Formula	Space group	System	Method	Remark	(0/-1) defect level above the top of the valence band [eV]
orthorhombic RuPoBr6	Fdd2	Ru-site vacancy	ML-r2SCAN+rVV10 with HSE06 band edges	further charges may be stable	0.7
orthorhombic BaSiN2	Cmce	K on the Ba site	ML-r2SCAN with HSE06 band edges	further charges may be stable	0.4
trigonal MgBi4Te7	P-3m1	Te-site vacancy	ML-r2SCAN with HSE06 band edges	further charges may be stable	0.7
tetragonal Cd3SiO5	P4/nmm	Ag on the Cd site	ML-r2SCAN with HSE06 band edges	further charges may be stable	1.6
triclinic SnCsSe3	P-1	As on the Se site	ML-hybrid DFT (HSE06)	further charges may be stable	1.4
cotunnite SrF2	-	F-site vacancy	ML-hybrid DFT (HSE06)	further charges may be stable	8.5
monoclinic Ga2Ag2Se3S	C2	N on the Se site	ML-DD-RSH-CAM	further charges may be stable	0.4
monoclinic V2HfO7	C2/c	Nb on the Hf site	ML-hybrid DFT (HSE06)	further charges may be stable	3.9
monoclinic Al2K3As3	P21/m	B on the As site	ML-r2SCAN+rVV10 with HSE06 band edges	further charges may be stable	0.8
hexagonal SrAs	P-62m	Ge on the As site	ML-r2SCAN+rVV10 with HSE06 band edges	further charges may be stable	0.5
monoclinic Zn2TeSe	Cm	Te on the Zn site	ML-r2SCAN+rVV10 with HSE06 band edges	further charges may be stable	1.4
tetragonal Li8N2Se	I41md	B on the N site	ML-hybrid DFT (HSE06)	further charges may be stable	2.3
K2LiInAs2	Cmce	Fe on In's site	ML-r2SCAN+rVV10 with HSE06 band edges	further charges may be stable	1.0
trigonal ZnBeO2	P3121	O self-interstitial	ML-r2SCAN with HSE06 band edges	further charges may be stable	2.9
orthorhombic GaYBa2Te5	Cmc21	Nb on the Ga site	ML-hybrid DFT (HSE06)	further charges may be stable	1.2
rhombohedral Dy6TeO12	R-3	C on the O site	ML-r2SCAN with HSE06 band edges	further charges may be stable; 4f levels left out	3.4